compound; symmetry; functional; γ_surf [J m⁻²]
manganese(II) tungstate(110) surface; C2/m, monoclinic; ML-r²SCAN+U; 0.41
Ir5WZr6(001) surface; Immm, orthorhombic; ML-r2SCAN; 2.00
Nb6PdRh(111) surface; Pm-3, cubic; ML-r2SCAN; 2.55
NiZn3(100) surface; P-4m2, tetragonal; ML-r2SCAN; 1.38